Estimates, from a fitted model

# ML-estimated phonon thermal conductivity [W/(m K)]; ML-estimated melting point [K]; ML-estimated Debye temperature θ_D [K]; ML-estimated highest phonon frequency [cm⁻¹]
Ca<sub>0.784</sub>Sr<sub>0.196</sub>Fe<sub>4</sub>Sb<sub>12.08</sub> is 1.55 1121 292 254
MgCuP0.25Ge0.75 is 2.77 1156 373 326
Eu<sub>0.9504</sub>Ca<sub>0.0096</sub>Fe<sub>4</sub>Sb<sub>11.94</sub> is 1.65 1156 284 252
Ti3Hg2Te2 is 2.23 1323 186 285
tetragonal ZnAg<sub>2</sub>GeTe<sub>4</sub> (I-4) is 0.87 949 177 221
EuFe4Ge12 (Im-3) is 2.57 1141 359 297
La<sub>2</sub>Te<sub>4</sub>S<sub>11</sub> is 1.09 918 206 390
tetragonal Al<sub>3</sub>Os (P4<sub>2</sub>/mnm) is 5.6 1744 438 450
P<sub>0.12</sub>Sb<sub>1.88</sub>S<sub>3</sub> is 0.86 789 206 398
CdPdSb<sub>6</sub> is 1.20 750 197 177
cubic PbS<sub>0.19</sub>Se<sub>0.81</sub> (Fm-3m) is 1.46 1307 167 63.4
Cu<sub>3</sub>P<sub>7</sub>Sn is 3.94 1040 387 445
SrCa<sub>2</sub>Bi<sub>2</sub> is 1.86 1468 188 174
NaTi<sub>5</sub>Se<sub>8</sub> is 2.21 1504 249 309
Al2ScOsO6 is 11.0 1876 593 804
SnGeTe<sub>3</sub> is 0.85 788 151 251
cubic Ba<sub>0.368</sub>Sr<sub>0.552</sub>Fe<sub>4</sub>Sb<sub>12.04</sub> (Im-3) is 1.63 1147 289 246
Tl2CoSe2 is 1.07 921 133 230
SrGa<sub>2</sub>Se<sub>4</sub> is 1.64 1290 223 287
AsGeS<sub>3</sub> is 2.67 704 207 430
cubic PtAuSn (F-43m) is 1.39 1133 189 172
CeNiSi is 4.91 1543 265 330